A fitted model's guesses for real and hypothetical materials (not simulated directly)

crystal	symmetry	case	functional	result
ZrFeMg4	F-43m	-	ML-DFT-r2SCAN	interband imaginary permittivity ε″ at 0.5 eV 64
MgSe3Sn	#11	-	ML-r2SCAN+rVV10	elastic stiffness constant C13 16 GPa
Ca2Au3Ga5	Ibam	-	ML-DFT-r2SCAN	interband imaginary permittivity ε″ at 3 eV 10.8
TaNiBi	F-43m	(110) surface	ML-DFT-r2SCAN	occupied surface-state energy relative to the VBM 0.183 eV